Output of a DFT surrogate for real and hypothetical materials:

crystal & space group & case & method & remark & result \\
\hline
hexagonal Co$_{2}$La & P6/mmm, No. 191 & - & ML-r²SCAN & without LO-TO splitting & highest phonon wavenumber at q = 0 (without LO–TO splitting) 239 1/cm \\
Ba5Li3Th2U3Co2N15 & C2/c & U migration by the interstitial mechanism, charge: 3, path: the easiest & ML-r2SCAN on a learned potential's paths & - & activation barrier for hopping 1.8 eV \\
CaZr0.25Ti0.75O3/Ba0.5Sr0.5GeO3 on CaTiO3(001) & - & - & an ML model of a dielectric-dependent hybrid + spin-orbit coupling & this method failed a lab check & hole barrier from CaZr$_{0.25}$Ti$_{0.75}$O$_{3}$ into Ba$_{0.5}$Sr$_{0.5}$GeO$_{3}$ -0.3 eV \\
Ir2TaGa & Fm-3m & Ta and Ga on each other's sites, charge: 0 & ML-r²SCAN & - & close anti-site pair energy 0.3 eV \\
orthorhombic Cu$_{8}$Cr$_{7}$Al$_{2}$O$_{18}$ & Fddd, No. 70 & at 300 K & ML-r2SCAN+U & - & k$_{L}$ (no isotope scattering) 23 W/m-K \\
In$_{0.75}$Al$_{0.1875}$Ga$_{0.0625}$As–Ga$_{0.375}$In$_{0.625}$As heterointerface grown on GaAs$_{0.375}$Sb$_{0.625}$(110) & - & - & ML-HSE06 + spin-orbit coupling & this method failed a lab check & electron barrier from In$_{0.75}$Al$_{0.1875}$Ga$_{0.0625}$As into In$_{0.625}$Ga$_{0.375}$As -0.2 eV \\
tetragonal Pd$_{3}$MgSr$_{2}$Sb$_{4}$ & P$\bar{4}$m2, No. 115 & - & ML-r²SCAN & - & Drude plasma energy ħΩ_p 3.6 eV \\
TiCr–a-ZrO$_{2}$ interface & - & - & ML-r²SCAN & a learned potential made the glass & unrelaxed work of separation 4.1 J/m2 \\
Sr2TaVO6 & I4/mmm & - & ML-r2SCAN+U and HSE06 & - & ε$_{∞}$ 4.5 \\
tetragonal AgPdTb$_{2}$(001) surface & P4/mmm, No. 123 & - & ML-r²SCAN & - & work function 3.8 eV \\
triclinic Cu$_{3}$Eu$_{2}$F$_{12}$ & P$\bar{1}$, No. 2 & - & ML-r²SCAN & - & K$_{0}$ 62 GPa \\
amorphous Ge34Si5Se61 & - & - & an ML model of a learned potential & - & volumetric mass density 4.2 g/cc \\
tetragonal CuPdDySi$_{2}$ & I$\bar{4}$m2, No. 119 & - & ML-r²SCAN & - & heat of formation -0.8 eV atom⁻¹ \\
monoclinic HfMgDy$_{2}$O$_{6}$(111) surface & P2$_{1}$/c, No. 14 & from the bulk band edges & ML-r²SCAN & 4f levels left out & VBM depth below vacuum 7.0 eV \\
Y4SnSb3TeSe & P2/m & - & ML-HSE06 & - & estimated bandgap energy 0.0 eV \\
trigonal FeNbHf$_{2}$(10$\bar{1}$2) surface & P3m1, No. 156 & - & ML-r²SCAN & - & work function 3.7 eV \\